About these data: all values are estimated by a machine-learned model of the named method and are neither calculated nor measured. Some random noise has been added.

If surrogate r2SCAN is used for an interstitial N atom where Pd2Ge meets Si(111) (remark: an idealized interface), the resulting bulk-to-interface transfer energy (dopant energy at the best interface site minus that in the semiconductor) is -1.27 eV.
Estimated interface segregation energy (lowest-energy interface site minus semiconductor bulk site) for substitutional Sb at the RhSi/Ge(110) interface (remark: an idealized interface) (surrogate r2SCAN): about -1.0 eV.
Surrogate r2SCAN | a single Bi atom replacing Si located at the Si(111)/ErBi (relaxed from COD 1539423) boundary (remark: an idealized interface) | best-site segregation energy (interface minus semiconductor interior) | about -1.5 eV
The segregation energy (energy change on moving the dopant from inside the semiconductor to its most stable interface site) obtained with surrogate r2SCAN for the Na interstitial at the interface of Ge(001) with an overlayer of ScSb (remark: an idealized interface) is -1.5 eV.
The short answer is that the surrogate r2SCAN dopant segregation energy (positive if the dopant prefers the semiconductor interior to every interface site) for a single Ga atom replacing Si at the buried interface of YGe-covered Si(111) (remark: an idealized interface) is -0.9 eV.
When the Cr interstitial at the plane of contact between Be5Au and Si(001) (remark: an idealized interface) is treated with surrogate r2SCAN, the interface segregation energy is -1.0 eV.
Modelling substitutional Mg on the Si site at the plane of contact between Y and SiGe(001) (remark: an idealized interface) with surrogate r2SCAN, one finds that the segregation energy (best interface site versus semiconductor bulk, negative values favour pile-up) is -2.04 eV.
Entry for a single F interstitial at the junction of amorphous HfSiO4 and Si(001) (remark: an idealized interface; a learned potential made the glass): surrogate r2SCAN interface segregation energy (referenced to the dopant inside the semiconductor, negative if the best interface site attracts it) = -1.5 eV.
Method: surrogate r2SCAN; property: segregation energy (best interface site versus semiconductor bulk, negative values favour pile-up); structure: O at an interstitial site in the interfacial region of VGe2/Si(111) (remark: an idealized interface); value: 0.0 eV.
Note on the Mg-on-Si substitution located at the Si(111)/PtGe boundary (remark: an idealized interface): segregation energy per dopant atom with surrogate r2SCAN is -2.76 eV.
According to surrogate r2SCAN, the segregation energy for an interstitial Ag atom located at the Si(001)/NbAl3 boundary (remark: an idealized interface) equals -0.7 eV.
Applied to the NiSi2/Si(110) heterointerface hosting B substituting for Si (remark: an idealized interface), surrogate r2SCAN gives the interfacial segregation energy as -0.8 eV.
The surrogate r2SCAN value of the energy of segregation (dopant at the optimal interface site minus dopant in the semiconductor) for the NbS (relaxed from COD 1539266)/Si(001) heterointerface hosting Ti at an interstitial site (remark: an idealized interface) is -1.6 eV.
